Rough figures, taken from calculations and perturbed at random

| formula | case | method | result |
|---|---|---|---|
| 4H-SiC | Si replacing a C atom paired with Si substituting for C | approximate HSE06 | binding energy, neutral complex from neutral partners -0.11 eV |
| monoclinic HfO2 | nearest-neighbour configuration of N substituting for O and In occupying one Hf site | approximate HSE06 | energy gain upon In_Hf(0) + N_O(+4) → In_Hf–N_O(+4) 1.63 eV |